Calculated results with some random noise added

| Compound | Case | Theory | Remark | Binding energy when E_F lies at the host's own trapped hole's level [eV] |
|---|---|---|---|---|
| β-Ga2O3 | substitutional Si on the Ga site as a nearest neighbour of the S_O substitutional defect | approximate HSE06 | S_O–Si_Ga(+7) may not be converged; the host may rearrange around S_O–Si_Ga(+7); S_O(+4) may not be converged; the host may rearrange around S_O(+4) | -0.79 |